# Approximate values from a learned model for materials that may not exist

Calculations on a (01-12) slab of RbAc3Pt8 in R3m with ML-PBEsol yield a work function of 3.02 eV. With ML-r2SCAN, we obtain for the (112) surface of Nb3CoB3 in Cmcm a work function of 4.28 eV. With ML-r2SCAN, we obtain for the (311) surface of Hf3CuNi2B3 in Pmma a work function of 4.13 eV. With ML-r2SCAN, we obtain for a (11-22) slab of MgRh6Ge4 in P-6m2 a work function of 4.53 eV. With ML-r2SCAN, we obtain for a (2-1-16) slab of Sc4O in R-3 a work function of 3.27 eV. Calculations on a (010) slab of Ca5ScZn6 in Cmmm with ML-r2SCAN yield a work function of 3.02 eV. Calculations on the (10-110) surface of Sc32Al3InGa7Pt21 in R-3m with ML-r2SCAN yield a work function of 3.62 eV. Calculations on a (11-1) slab of Np2PuScP4 in P2/m with ML-r2SCAN yield a work function of 3.52 eV. With ML-r2SCAN+rVV10, we obtain for the (331) surface of CuTa4Se8 in F-43m a work function of 4.83 eV. With ML-r2SCAN, we obtain for a (110) slab of ZrFe5C in P4/mmm a work function of 4.25 eV. With ML-r2SCAN, we obtain for the (111) surface of PtCa in P4/mmm a work function of 3.12 eV. Calculations on a (11-20) slab of zeta-Ti4N3 with ML-r2SCAN yield a work function of 3.31 eV. With ML-r2SCAN+rVV10, we obtain for a (10-11) slab of BaYO2 in R-3m a work function of 2.73 eV. With ML-r2SCAN, we obtain for a (010) slab of HfTi2Si6 in Cmcm a work function of 4.19 eV. Calculations on a (100) slab of Sb2OsGe in P42/n with ML-r2SCAN yield a work function of 4.66 eV. Calculations on a (114) slab of Ni7GaGe2 in I4/mmm with ML-r2SCAN yield a work function of 4.83 eV.